In place of calculations or measurements, all entries below give a machine-learned model's estimate of what the named method would yield. Some random noise has been added.

The ML-predicted HSE06 data give the neutral-interstitial binding energy for the defect in diamond-cubic germanium made by adding the Pd_i defect to the BeV cluster as 3.09 eV.
We report the ML-predicted HSE06 incremental binding energy (separate cluster and interstitial minus the combined complex, all neutral) for a vacant site bordered by one Bi in substitutional positions in diamond cubic Si (Fd-3m) with the fluorine interstitial attached as 2.4 eV.
For a system consisting of the Li-W pair (Li_Si–W_Si) in zircon (ZrSiO4), the ML-predicted HSE06 binding energy (positive if they attract) (between neutral defects) is 3.9 eV.
Based on ML-predicted HSE06, the pairing energy (energy cost of separating the pair) for neutral defects for the Au_i–W_C complex in diamond (C) is estimated at 1.7 eV.
The value we adopt for the ML-predicted HSE06 neutral-interstitial binding energy of a vacancy with one Sn on neighbouring lattice sites in diamond cubic Si (Fd-3m) after capturing a single aluminum interstitial is 5.1 eV.
What does ML-predicted r2SCAN give for the work of separation (relaxed, with the impurity staying on whichever surface gives the lower energy) of NiAl (110) in contact with ZrC (001) (rock salt type) across an interface containing magnesium at 0.58 monolayer coverage (remark: not checked against measurements)? 1.43 J m-2.
When a dopant-vacancy complex of composition MgIn3V in α-Ge is treated with ML-predicted HSE06, the full dissociation energy (cost of separating the cluster into a vacancy and individual dopants, all neutral) is about 4.3 eV.
At the ML-predicted HSE06 level, the binding energy (positive if they attract) (between neutral defects) for a pair made of calcium at the titanium position and a niobium interstitial defect in anatase TiO₂ (I4₁/amd, no. 141) is 4.7 eV.
The short answer is that the ML-predicted HSE06 incremental interstitial binding energy for a vacant site bordered by two Ge in substitutional positions in diamond cubic elemental silicon (Fd-3m) after capturing a single scandium interstitial (remark: all defects neutral) is 3.4 eV.
Here the association energy (isolated defects minus complex) for neutral defects for Ag on Si's site next to Cd on Si's site in beta-Si3N4 (P63/m) is given by ML-predicted HSE06 as 0.5 eV.
ML-predicted HSE06 puts the binding energy of the complex (isolated defects minus complex) for neutral pair from neutral constituents for vanadium at the Ge position next to interstitial Ru in zinc-blende Si₀.₅Ge₀.₅ (F4̄3m, an ordered alloy) at 1.5 eV.
When the Ir (111)-on-B-terminated VB2 (0001) (aluminium diboride type) interface carrying 5.6 chlorine atoms per square nanometre (remark: not checked against measurements) is treated with ML-predicted r2SCAN, the work of separation (relaxed, with the impurity staying on whichever surface gives the lower energy) is 0.1 J m-2.
For gallium on the Si sublattice placed at the Ni2Si (Co2Si type)-on-SiGe (100) interface (remark: an idealized interface), ML-predicted r2SCAN gives the segregation energy (final minus initial energy as the dopant leaves the semiconductor interior for the best interface site) as about 0.0 eV.
ML-predicted HSE06 | an extra palladium atom on the monolayer adjacent to the arsenic-on-S substitution in 1L-WS2 | defect binding energy (pair and separate parts all uncharged, positive means bound) | about 2.33 eV
The ML-predicted r2SCAN dopant segregation energy for interstitial chlorine located at the Si (100)/a-Ta0.7La0.3O2.2 boundary (remark: an idealized interface; a learned potential made the glass) is -4.9 eV.
The ML-predicted r2SCAN value of the solute segregation energy (energy with the dopant at its preferred interface site less that with it in the semiconductor) for an interstitial nickel atom at the interface that Si (110) forms with Hf2Cu (relaxed from COD 1524980) (remark: an idealized interface) is about -1.00 eV.
The ML-predicted HSE06 number for the pairing energy for neutral defects (energy cost of separating the pair) of nitrogen-site hydrogen next to manganese in an interstitial position in h-boron nitride (P63/mmc) is 4.26 eV.
In the case of Ru (0001) in contact with TiO2 (110) (rutile structure) across an interface containing a sheet density of 6.5e14 sulfur atoms per cm² (remark: not checked against measurements), the impurity-modified work of separation from ML-predicted r2SCAN is 0.0 J m-2.
